These calculated values have been blurred a little, so none is exact.

With approximate r²SCAN, the segregation energy (from the interior of In0.25Ga0.75N) for B incorporated on Ga or In sites at the In0.25Ga0.75N/GaN(0001) heterojunction interface (2.85×10¹⁴ per cm²) is 0.0 eV.
The value we adopt for the approximate PBE0 binding energy (positive if they attract) (B_Be(-3) + H_i(-1) → B_Be–H_i(-4)) of the boron–hydrogen complex (B_Be–H_i) in alpha-BeO (remark: B_Be–H_i(-4) may not be converged) is about 0.62 eV.
If you need the electron barrier from the first layer into the second for the junction between Al0.375Ga0.625As0.9375Sb0.0625 and Hg0.1875Zn0.8125S0.5625Te0.4375 on Ge(110) (remark: this method failed a lab check: barrier for electrons), approximate HSE06 with spin–orbit coupling gives about -0.37 eV.
The segregation energy (from the interior of Al0.25Ga0.75N) that approximate HSE assigns to Cd incorporated on Al or Ga sites at the Al0.25Ga0.75N/GaN(0001) heterojunction interface (2.85×10¹⁴ per cm²) is about 0.0 eV.
The short answer is that the approximate HSE migration barrier (in all three dimensions) for Cl_i migration in zinc-blende GaP (q=-1) is 0.67 eV.
This section concerns the sulfur–silicon complex (S_O–Si_Ga) in β-Ga2O3, whose metastable transition level below conduction band (+4/+3) in approximate HSE is about 3.91 eV.
For beryllium-vacancy-assisted migration of beryllium-site indium in wurtzite BeO (q=-1), the upper bound on the migration barrier (in all three dimensions) at the approximate r²SCAN level of theory is 2.07 eV.
Turning to Bi in place of Si at the interface of GaP on Si(001) (0.84×10¹⁴ per cm²), the approximate r²SCAN segregation energy (from the interior of Si) amounts to about 0.01 eV.
For S in place of As or P at the interface of In0.5Ga0.5P on GaAs(001) (1.56×10¹⁴ per cm²), the energy relative to the main interface site (in place of As, in the seventh atomic layer of GaAs) expected from approximate r²SCAN is 0.2 eV.
The predicted segregation energy (from the interior of Al0.5Ga0.5As) for the Al0.5Ga0.5As/GaAs(001) heterostructure with an interfacial As atom replaced by P (1.56×10¹⁴ per cm²), using approximate HSE, is 0.0 eV.
Result for Ga_Si at the a-Ti0.50(Si,Ge)0.50/Si0.5Ge0.5 interface (wide sample 3, layer 5, site 3, nearest neighbors: 1 Ge, 3 Si), approximate r2SCAN (VASP, relaxed) level, segregation energy from the bulk: about -0.15 eV.
Question: For the junction between In0.4375Ga0.5625P0.3125Sb0.6875 and InP on InP(001), what is the electron barrier from the first layer into the second in approximate HSE06 with spin–orbit coupling? Answer: -0.38 eV.
Note on Na migration by the vacancy mechanism in MgO (Fm-3m, rock-salt, on Mg's site, paired with a vacancy of Mg, charge -3) (remark: The guest and the vacancy have formal charges of one sign, so they may repel, and be kept together only by the definition): migration barrier (in all three dimensions) with approximate HSE is about 1.80 eV.
Question: For the boron–beryllium complex (B_C–Be_Si) in 4H-SiC (remark: B_C–Be_Si can rearrange into a lower defect), what is the binding energy (positive if they attract) (between neutral defects) in approximate HSE? Answer: 1.51 eV.
